Surrogate-model predictions

Formula, Functional, Remark, Result
hexagonal V₂GaC(101̄0) deposited on cubic Na(110), ML-r2SCAN+rVV10, -, work of separation (WoS) 0.94 J/m^2
I4/mmm In(001) on I4/mcm Cr5B3(001), ML-r2SCAN+rVV10, -, work of separation (WoS) 3.02 J/m^2
hexagonal Ho(101̄0) deposited on tetragonal SmSF(001), ML-r2SCAN+rVV10, this method failed a lab check: work of separation, work of separation (WoS) 2.21 J/m^2
cubic Nb(100) deposited on cubic RbI(100), ML-r2SCAN+rVV10, this method failed a lab check: work of separation, work of separation (WoS) 0.54 J/m^2
Fm-3m Cu(100) on Pm-3m TmIn3(100), ML-r2SCAN+rVV10, -, work of separation (WoS) 2.52 J/m^2
tetragonal Ni₃P(100) deposited on hexagonal Y₅Si₃(101̄0), ML-r2SCAN+rVV10, -, work of separation (WoS) 3.68 J/m^2
tetragonal TiAlN₂(001) [rock salt (100)] deposited on tetragonal ZrAl₃(001), ML-r2SCAN+rVV10, -, work of separation (WoS) 3.33 J/m^2
cubic TbTe(100) deposited on orthorhombic NiSb₂(101), ML-r2SCAN+rVV10, -, work of separation (WoS) 1.29 J/m^2
Pm-3n V3Sb(110) on P-6m2 LiPd(10-10), ML-r2SCAN+rVV10, -, work of separation (WoS) 4.14 J/m^2
hexagonal NbB₂(101̄1) deposited on cubic IrAs₃(110), ML-r2SCAN+rVV10, this method failed a lab check: work of separation, work of separation (WoS) 1.94 J/m^2
Pm-3m Ca3BiN(110) on R-3m Sr2NI(0001), ML-r2SCAN+rVV10, -, work of separation (WoS) 0.38 J/m^2
hexagonal MnSb(101̄0) deposited on cubic GaAs(110), ML-r2SCAN+rVV10, this method failed a lab check: work of separation, work of separation (WoS) 1.33 J/m^2
tetragonal MoB(001) deposited on tetragonal FeGa₃(101), ML-r2SCAN+rVV10, this method failed a lab check: work of separation, work of separation (WoS) 3.2 J/m^2
cubic PbSe(100) deposited on cubic CdSe(100), ML-r2SCAN+rVV10, -, work of separation (WoS) 0.62 J/m^2
Pm-3m TmTl(111) on I4/mcm V5Si3(101), ML-r2SCAN+rVV10, -, work of separation (WoS) 2.85 J/m^2
Y(0001)–YAlO₃(100) (orthorhombic perovskite structure) interface, ML-r2SCAN+rVV10, this method failed a lab check: a work of adhesion's change between two substrates, interfacial cleavage energy 2.02 J/m^2